Estimates, from a fitted model

For each compound: ML-estimated enthalpy of formation [eV per atom]; ML-estimated melting temperature T_m [kelvins]
Li2O3 (space group Fdd2), -1.23, 769
Yb3LuP6O21, -3.11, 1655
Ag6As2OsO10, -0.85, 1039
PtZnCa, -0.76, 1345
Al3Sr5, -0.20, 990
Co2BN2Br, -0.48, 1275
PdGa4Y, -0.64, 1126
LaBr, -1.60, 1430
Ni2SnSi, -0.36, 1212
NdO2, -3.24, 2361
SbCSN, 0.25, 546
Pt5Sc3, -1.12, 2130
Sn2Cd2Sm2Se9, -1.06, 1219
Al4Ba9P10, -1.19, 1588
Ba0.05Mn0.95As0.968, -0.37, 1268
YHo, -0.08, 1614
Li3InN2, -0.49, 1287
Bi3HSe3Cl4, -0.61, 653
CoAl3 (space group No. 136), -0.41, 1388
BeSrI4, -1.32, 791
In2TbClO4, -2.46, 1878
BaCl2H4Se2, -1.02, 536
Zn3Tb, -0.40, 1213
HoBi0.994O0.006, -1.06, 2201
PdNa, -0.16, 981
AgPS2, -0.26, 821
RbS2, -0.81, 664
RbP3O8, -2.44, 919
LiH2OF, -1.90, 600
AlSrSiO4F (space group No. 15), -3.55, 1818
Hf0.828Zr0.092Se, -1.34, 2164
Ba7Bi4Fe6O22, -2.16, 1570